# Output of a DFT surrogate

Q: What does ML-r2SCAN+rVV10 with HSE06 band edges give for KBr(100) deposited on Bi4Si3O12(110)?
A: The valence band step from the substrate to the film is 0.15 eV.

Q: What does ML-r2SCAN+rVV10 with HSE06 band edges give for Bi_Te in Ga2Te3 (Cc) (at the chemical potential limit most favorable to the defect) (remark: further charges may be stable)?
A: The formation energy with the Fermi level at midgap is 0.74 eV.